Properties predicted by machine learning

PbBiBaOx glass (Pb:Bi:Ba = 43:31:26) by ML-r²SCAN+rVV10 (remark: a learned potential made the glass) → Young's modulus 30 GPa
MgNiPd2Rh2Zn4 (space group P4/mmm, tetragonal) by ML-r²SCAN → bulk modulus 163 GPa
Co2In3Na5O10 (space group I41/amd, tetragonal) by ML-r²SCAN → electronic permittivity by r2SCAN 4.4
Fm-3m Cu(111) on P21/c La2SiO5(100) by ML-r²SCAN+rVV10 with HSE06 band edges (remark: this method failed a lab check) → electron barrier 2.7 eV
CoTeSe (space group P213), neutral Te vacancy, Te-rich by ML-r²SCAN+rVV10 → defect formation energy 1.7 eV
Ti6V2W (space group I4mm, tetragonal) by ML-r²SCAN → energy of formation 0.0 eV/atom
anti-anatase-structured Mo2N(101) with an Ag(111) overlayer by ML-r²SCAN+rVV10 (remark: this method failed a lab check) → work of separation 2.1 J/m²
Al24B7CuN32 (space group P1, triclinic), point defect Fe_N by ML-HSE (remark: further charges may be stable) → transition level above valence band (+1/0) 1.4 eV